Estimated by a model fitted to DFT

ML-r2SCAN+rVV10 gives I-4 ZnAl2Te4(100) on I-42m Ag2ZnSnS4(001) an ideal work of separation (W_sep) of 0.3 J/m².

ML-r2SCAN+rVV10 gives P-62m TaN (11-20)/Cmcm NiB (110) an ideal work of separation (W_sep) of 2.4 J/m².

ML-r2SCAN+rVV10 gives Ce (111) on a MgSiN2 (100) substrate (remark: this method failed its lab check) a separation work of 2.3 J/m².

ML-r2SCAN+rVV10 gives Fe(110) on Ti-ended Ti2SnC(0001) (211 MAX structure) (remark: this method has passed no lab check, and failed one on pairs that react) a separation work of 4.6 J/m².

ML-r2SCAN+rVV10 predicts that Cmcm NbB (010)/P42/mnm CrO2 (100) has an ideal work of separation (W_sep) of 3.4 J/m².

ML-r2SCAN+rVV10 predicts that Pnma Co2Si (100)/P4/mmm FePt (100) has an ideal work of separation (W_sep) of 5.1 J/m².

ML-r2SCAN+rVV10 gives P4/mmm TiAlN2(001) [rock salt (100)] on I4/m Ti4O5(001) an ideal work of separation (W_sep) of 1.9 J/m².

ML-r2SCAN+rVV10 gives Pt (001) on a tungsten carbide-structured TaN (10−10) substrate (remark: this method has passed no lab check, and failed one on pairs that react) a separation work of 2.5 J/m².